Surrogate-model predictions

formula	theory	remark	W_sep [J/m2]
Fm-3m ZrO2(110) on Fd-3m Lu2Ti2O7(100)	ML-r2SCAN+rVV10	-	1.77
Pnma Sr2Sn (100)/R-3m KPrO2 (10-14)	ML-r2SCAN+rVV10	-	0.51
I4/m Ti5Te4 (100)/P-4m2 AlInAs2 (100) [zincblende (110)]	ML-r2SCAN+rVV10	this method failed a lab check: work of separation	0.37
P63/mmc Tc(10-10) on Cmcm NiB(111)	ML-r2SCAN+rVV10	-	4.39
P6/mmm AlB2 (10-11)/P4_2/mnm GeO2 (100)	ML-r2SCAN+rVV10	this method failed a lab check: work of separation	1.42
La (111)/HfSiO4 (101) (zircon type) interface	ML-r2SCAN+rVV10	this method failed a lab check: a work of adhesion's change between two substrates	1.89
Pnma LaGaO3(001) on F-43m InSb(110)	ML-r2SCAN+rVV10	-	0.75
Ir (111)/Nb2C (01−12) (anti-CdI2 type) interface	ML-r2SCAN+rVV10	this method has passed no lab check, and failed one on pairs that react	4.5
P6_3/mmc Zn (0001)/P6_422 TaSi2 (10-11)	ML-r2SCAN+rVV10	-	2.09
I4/mcm CoSn2 (110)/R-3m Ba3Nb2O8 (0001)	ML-r2SCAN+rVV10	this method failed a lab check: work of separation	0.54
C2/m Nb6C5 (11-1)/P6_3/mmc Ta4AlC3 (0001)	ML-r2SCAN+rVV10	-	3.97
Pm-3m LaMg (110)/I4/mmm NbGa3 (001)	ML-r2SCAN+rVV10	-	2.39
Pm-3m LaZn (110)/Cmcm NiB (010)	ML-r2SCAN+rVV10	-	2.86
Pt (001)/SnO2-terminated BaSnO3 (001) (cubic perovskite type) interface	ML-r2SCAN+rVV10	this method failed a lab check: a work of adhesion's change between two substrates	1.96
I4/mmm Y2BiO2 (001)/Fm-3m Ir (100)	ML-r2SCAN+rVV10	-	4.16
P-3m1 Ti2O (10-10)/Pnnm Pd2B (010)	ML-r2SCAN+rVV10	-	4.27
P6_3/mmc Pt2B (0001)/I4/mmm MoSi2 (110)	ML-r2SCAN+rVV10	-	3.93
P4_2/mnm MnF2 (100)/Pna2_1 BeSiN2 (010)	ML-r2SCAN+rVV10	-	1.47
F-43m BP (110)/R-3m AgInO2 (11-20)	ML-r2SCAN+rVV10	-	1.74
I4/mcm Fe2B (001)/I4/m Nb5Se4 (100)	ML-r2SCAN+rVV10	-	2.1
P4/nmm WO3(001) on P-31m CaSb2O6(10-12)	ML-r2SCAN+rVV10	-	0.7
F-43m AgI(110) on F-43m NbFeSb(110)	ML-r2SCAN+rVV10	-	1.17
Al(001) on Ti2N(111) (anti-rutile structure)	ML-r2SCAN+rVV10	this method has passed no lab check, and failed one on pairs that react	2.83
P4/mcc NbTe4 (111)/Fd-3m HfW2 (111)	ML-r2SCAN+rVV10	-	3.29